Estimates for ideal, clean interfaces

When a body-centered cubic K(100)/body-centered cubic Na(100) junction is calculated with ML-estimated r²SCAN+rVV10, the work of separation per unit area is 0.28 J m-2.
We ran ML-estimated r²SCAN+rVV10 on Fd-3m C(110) on P-3m1 SnS2(0001) and found that its work of separation per unit area is 0.65 J m-2.
We ran ML-estimated r²SCAN+rVV10 on a hexagonal Pd2Ge(11-21)/tetragonal TaO2(101) junction and found that its work of separation per unit area is 2 J m-2.
When a cubic SrTl(100)/inverse perovskite Ti3InN(100) junction is calculated with ML-estimated r²SCAN+rVV10, the work of separation per unit area is 2.49 J m-2.
When a CsCl-type TbMg(100)/cubic Nb3Pt(110) junction is calculated with ML-estimated r²SCAN+rVV10, the work of separation per unit area is 3.59 J m-2.
When a tetragonal Pt2Si(100)/tetragonal Y2BiO2(103) junction is calculated with ML-estimated r²SCAN+rVV10, the work of separation per unit area is 1.78 J m-2.
We ran ML-estimated r²SCAN+rVV10 on a tetragonal PdHg(101)/cubic V3Sn(110) junction and found that its work of separation per unit area is 3.39 J m-2.
When a cubic ScB12(111)/hexagonal Ti(0001) junction is calculated with ML-estimated r²SCAN+rVV10, the work of separation per unit area is 8.68 J m-2.
When an orthorhombic CdP2(100)/orthorhombic GeF2(100) junction is calculated with ML-estimated r²SCAN+rVV10, the work of separation per unit area is 0.45 J m-2.
We ran ML-estimated r²SCAN+rVV10 on a cubic BaSnO3(100)/cubic NaBr(110) junction and found that its work of separation per unit area is 0.88 J m-2.
When Pm-3m Na3OCl(110) on Pa-3 MgSe2(110) is calculated with ML-estimated r²SCAN+rVV10, the work of separation per unit area is 0.95 J m-2.
When a monoclinic YTaO4(001)/orthorhombic SrCaSi(001) junction is calculated with ML-estimated r²SCAN+rVV10, the work of separation per unit area is 0.99 J m-2.
When a L21 Co2FeSi(111)/hexagonal AlB2(0001) junction is calculated with ML-estimated r²SCAN+rVV10, the work of separation per unit area is 4.12 J m-2.
When Pnma Ir2Si(010) on Fm-3m NaI(100) is calculated with ML-estimated r²SCAN+rVV10 (remark: this method failed a lab check: work of separation), the work of separation per unit area is 0.59 J m-2.
When a cubic MgTe2(100)/cubic SrO(100) junction is calculated with ML-estimated r²SCAN+rVV10, the work of separation per unit area is 0.4 J m-2.
When a tetragonal Ba2HfS4(001)/monoclinic ScTaO4(010) junction is calculated with ML-estimated r²SCAN+rVV10, the work of separation per unit area is 1.22 J m-2.